orthorhombic InGaN₂(110) [wurtzite (10-10)] deposited on monoclinic Ta₂O₅(100)
functional: ML-r2SCAN+rVV10 with HSE06 band edges
ΔEv (InGaN₂ relative to Ta₂O₅): 1.85 eV

Cu3PSe4 (I-42m), Zr on Cu's site
functional: ML-HSE06
remark: further charges may be stable
E(+/0) - E_VBM: 0.77 eV

monoclinic C₂₀H₁₀Cl₂N₂ (C2/c)
functional: ML-r2SCAN+rVV10
conduction-band effective mass: 4.0 m₀

C49-structured TiSi₂(111) covered by Tl(0001)
functional: ML-r2SCAN+rVV10
remark: this method failed a lab check
work of separation: 1.04 J m⁻²

tetragonal ZrCrTc (I4mm)
functional: ML-r²SCAN
ΔHf: -0.11 eV per atom

monolayer h-BN/TaC(100) interface
functional: ML-r2SCAN+rVV10
rigid work of separation: 0.42 J m⁻²

rhombohedral Al₅Zn₁₄Si₆Pd₃ (R3̄m)
functional: ML-r²SCAN
B0: 102 GPa

monoclinic ZnWO₄·H₂O (C2/c)
functional: ML-HSE06
predicted bandgap: 5.81 eV

Ta (Im-3m), dilute Pd solute
functional: ML-r²SCAN
solution energy E_sol (elemental solute reference): -0.74 eV

Sr2Pd3Bi2 (C2/m), (001) surface
functional: ML-r²SCAN
ΔE_H* (r2SCAN): -0.17 eV

non-crystalline GeTeSe (atomic ratio Ge:Te:Se = 33:49:18)
functional: ML-r2SCAN with HSE06's shift
remark: a learned potential made the glass; this method failed a lab check
predicted band gap energy by the Tauc method: 0.66 eV

NbPtSi/CdS(0001) stack
functional: ML-r²SCAN
interfacial energy σ: 0.96 J m⁻²